Estimates, from a fitted model

For each compound: ML-estimated Debye temperature [kelvin]; ML-estimated shear modulus [gigapascals]
Li8Hf2Ge2IrO14: 462 55
intermetallic Be13Ca: 1061 100
Au0.06Pd0.94Te2 (gold palladium telluride): 206 26
ErNiGa5: 329 49
CePt3As (cerium platinum arsenide): 205 49
BH2IN2O3F2: 209 7.1
MgPbS2 (magnesium lead sulfide): 257 31
Y2Pd2C (yttrium palladium carbide): 260 37
intermetallic CoRhBi3: 155 25
La0.9Y0.1Cu0.97Sb2 (lanthanum yttrium copper antimonide): 231 29
intermetallic YRuAl: 297 47
V2Os: 448 130
NaNiPO4 (sodium nickel phosphate): 557 50
CaFe3Ge2HO9: 476 50
La3B2Ir7: 229 56
Te4Ir2O: 201 40
GdH4C2.8B1.2O7: 391 22
SrFe4As3: 292 40
intermetallic Li2Ba: 157 4.9
intermetallic Sm9Cd2Cu8Rh3: 211 24
intermetallic MnOs4: 433 220
Cs2Cr3P3 (cesium chromium phosphide): 222 20
LaNi2As0.18Ge1.82: 308 44
LaGe4F12: 248 16
BaHg2Sb2 (barium mercury antimonide): 157 17
intermetallic SrAl8Ni2: 436 50
SrGeN: 325 39
Cr1.86Fe0.14GeC: 501 90
BaCo2Se2O: 233 26
TaSe (tantalum selenide): 239 47
TaFe0.63Cd0.6Te3 (tantalum iron cadmium telluride): 165 19
Ta2CrP2 (tantalum chromium phosphide): 440 120